Q: What does ML-r2SCAN+rVV10 give for orthorhombic Ta5GaSb5 (space group Pmm2)?
A: The ε_2^inter(1.25 eV) is 22.0.

Q: What does ML-r²SCAN give for tetragonal TaNbW2 (space group P4/mmm)?
A: The ε_2^inter(1.25 eV) is 21.3.

Q: What does ML-r²SCAN give for tetragonal Au4CuAl5 (space group P4/mmm)?
A: The ε_2^inter(1.25 eV) is 43.4.

Task: estimate the ML-r²SCAN result for rhombohedral ScMg8Zn6 (space group R-3).
Answer: ε_2^inter(1.25 eV) 52.3

Q: What does ML-r²SCAN give for tetragonal YRuAs2 (space group P4/nmm)?
A: The ε_2^inter(1.25 eV) is 23.4.

Q: What does ML-r²SCAN give for triclinic Mg3Sc7Fe13Au3 (space group P1)?
A: The ε_2^inter(1.25 eV) is 32.2.

Task: estimate the ML-r²SCAN result for trigonal Au3In7Ga (space group P3m1).
Answer: ε_2^inter(1.25 eV) 47.4

Task: estimate the ML-r²SCAN result for monoclinic In4Cu5Zn2 (space group P2/m).
Answer: ε_2^inter(1.25 eV) 46.9

Task: estimate the ML-r²SCAN result for orthorhombic Sc2TiZn5Cu4AgAu2 (space group Amm2).
Answer: ε_2^inter(1.25 eV) 32.5

Task: estimate the ML-r2SCAN+rVV10 result for monoclinic Ba6Te5 (space group C2/m).
Answer: ε_2^inter(1.25 eV) 1.44

Q: What does ML-r²SCAN give for tetragonal Ti2NbMgN (space group P4/mmm)?
A: The ε_2^inter(1.25 eV) is 27.2.

Q: What does ML-r²SCAN give for tetragonal Pd9In2Sb (space group P4/mmm)?
A: The ε_2^inter(1.25 eV) is 44.4.